La3YO6 in R-3, H in an interstitial position, in the growth that favours it most; ML-r²SCAN with HSE06 band edges (remark: further charges may be stable); formation energy at the VBM for charge state +1: -2.0 eV
Na2CuSbS4 in Fddd; ML-DD-r²SCANH with spin-orbit coupling; smallest vertical gap relative to the band gap E_g, both from DD-r2SCANH: 0.01 eV
Ba15As2P4 in Pm; ML-r²SCAN; ε_2^inter(3 eV): 7.0
ScRuGa in P-62m; ML-r²SCAN; A^U: 0.8